Estimated by a model fitted to DFT

SrTl(100) with a Co2Si(100) overlayer by estimated r2SCAN+rVV10 => separation work 2.49 J/m²
Be(0001) with a NiB(111) overlayer by estimated r2SCAN+rVV10 => separation work 3.35 J/m²
P63/mmc Cr2AlC(0001) on Pnnm OsP2(001) by estimated r2SCAN+rVV10 (remark: this method failed a lab check: work of separation) => separation work 4.75 J/m²
TiIr3(100) with a hexagonal NbN(10-10) overlayer by estimated r2SCAN+rVV10 => separation work 3.61 J/m²
CoSi(001) (FeSi structure) covered by Al(111) by estimated r2SCAN+rVV10 (remark: this method has passed no lab check, and failed one on pairs that react) => ideal work of separation (W_sep) 2.74 J/m²
ZrSi2(010) with a Ta2AlC(0001) overlayer by estimated r2SCAN+rVV10 => separation work 5.44 J/m²
KCl(100) with a Rh(111) overlayer by estimated r2SCAN+rVV10 (remark: this method failed a lab check: work of separation) => separation work 0.52 J/m²
BiOCl(001) (matlockite structure) covered by Ta(110) by estimated r2SCAN+rVV10 (remark: this method failed a lab check: a work of adhesion's change between two substrates) => ideal work of separation (W_sep) 0.72 J/m²